Rough figures, taken from calculations and perturbed at random.

In approximate DFT (r2SCAN), the max. E_TS over solute jumps associated with V(Ti)-mediated Ge(Ti) diffusion in anatase titanium dioxide (I4_1/amd, 4- charge state) (remark: The r2SCAN search in 96 sites also met a path whose top is at only about 2.0 eV) is about 2.72 eV.
Approximate DFT (r2SCAN) predicts the max. E_TS over solute jumps for V(Ni)-mediated Ru(Ni) diffusion in fluorite-type nickel disilicide (Fm-3m) (remark: The final single points moved r2SCAN's barrier by +0.33 eV, so it depends on the k-points, or on which electronic state a run finds; In r2SCAN the search met a form with two or more host atoms on other elements' sites, 2.3 eV under the path's top; The r2SCAN search in 96 sites also met a path whose top is at only about 3.0 eV) to be 3.9 eV.
The approximate DFT (r2SCAN) result for the max. E_TS over solute jumps of V(O)-mediated F(O) diffusion in rutile tin dioxide (P4_2/mnm, 1+ charge state) (remark: The lowest form has the vacancy as far from the guest as the definition allows, so they may repel, and be kept together only by the definition; In r2SCAN, at the highest saddle, a mostly filled level lies 0.13 eV above the host's conduction edge, so with that method's gap the defect may not hold this charge there) is 1.80 eV.
With approximate DFT (r2SCAN), the max. E_TS over solute jumps for V(Zn)-mediated Mg(Zn) diffusion in zinc oxide (2- charge state) is 0.92 eV.
As for Be migration by the vacancy mechanism in InP (F-43m, zinc-blende, on In's site, paired with a vacancy of In, charge -4) (remark: The guest and the vacancy have formal charges of one sign, so they may repel, and be kept together only by the definition), the max. E_TS over solute jumps with approximate hybrid DFT (HSE06) comes out at about 2.1 eV.
System: V(Zr)-mediated Zn(Zr) diffusion in rock-salt zirconium nitride (Fm-3m) (remark: The lowest form has the vacancy as far from the guest as the definition allows, so they may repel, and be kept together only by the definition); functional: approximate DFT (r2SCAN); max. E_TS over solute jumps: about 0.7 eV.
For N migration by the vacancy mechanism in WS2 (P63/mmc, bulk 2H, on S's site, paired with a vacancy of S, charge +1), we find the approximate DFT (r2SCAN) max. E_TS over solute jumps to be 3.2 eV.
The approximate DFT (r2SCAN) value of the max. E_TS over solute jumps for V(Ga)-mediated Sn(Ga) diffusion in gallium nitride (2- charge state) is 1.95 eV.
We report the approximate DFT (r2SCAN) max. E_TS over solute jumps for Al migration by the vacancy mechanism in HfO2 (P21/c, monoclinic, on Hf's site, paired with a vacancy of Hf, charge -5) (remark: The guest and the vacancy have formal charges of one sign, so they may repel, and be kept together only by the definition) as 1.76 eV.
Within approximate hybrid DFT (HSE06), the max. E_TS over solute jumps for V(S)-mediated N(S) diffusion in bulk 2H-tungsten disulfide (P6_3/mmc, 1+ charge state) comes to about 3.39 eV.
Using approximate DFT (r2SCAN), we find that the max. E_TS over solute jumps for V(O)-mediated F(O) diffusion in zinc oxide (3+ charge state) (remark: The guest and the vacancy have formal charges of one sign, so they may repel, and be kept together only by the definition; The lowest form's or the saddle's largest moves, in the smaller cell and then in HSE06, add up to over 0.8 Å, so HSE06's value is less sure) is about 0.95 eV.
